Estimates for ideal, clean interfaces

## orthorhombic YAlO3 (001) on a cubic Rb2TeCl6 (110) substrate
surrogate r²SCAN+rVV10 results
work of separation per unit area: 0.39 J/m^2

## zircon-type CaCrO4 (100) on an orthorhombic Ag3PS4 (010) substrate
surrogate r²SCAN+rVV10 results
work of separation per unit area: 0.56 J/m^2

## Fm-3m DyH2(110) on Pm-3n Nb3Te(100)
surrogate r²SCAN+rVV10 results
work of separation per unit area: 2.31 J/m^2

## cubic SrS (100) on a 2H delafossite AgAlO2 (10-10) substrate
surrogate r²SCAN+rVV10 results
work of separation per unit area: 0.56 J/m^2

## cubic HfRu (111) on a cubic LuRh2 (111) substrate
surrogate r²SCAN+rVV10 results
work of separation per unit area: 4.05 J/m^2

## inverse perovskite Ti3AlN (100) on a cubic LiZn (110) substrate
surrogate r²SCAN+rVV10 results
work of separation per unit area: 2.06 J/m^2

## cubic YIr2 (100) on a hexagonal MoS2 (0001) substrate
surrogate r²SCAN+rVV10 results
remark: this method failed a lab check: work of separation
work of separation per unit area: 1.45 J/m^2

## hexagonal InGaO3 (10-12) on a cubic PbTe (100) substrate
surrogate r²SCAN+rVV10 results
work of separation per unit area: 0.67 J/m^2